ML-r2SCAN predicts that Na<sub>5</sub>Tm<sub>4</sub>Tc<sub>4</sub>O<sub>16</sub>F (Imm2) (at 300 K) has an off-diagonal contribution to lattice thermal conductivity in percent of 20.8. ML-r2SCAN gives K<sub>3</sub>BiS<sub>4</sub> (potassium bismuth sulfide) (P-1) (at 300 K) an off-diagonal contribution to lattice thermal conductivity in percent of 30.1.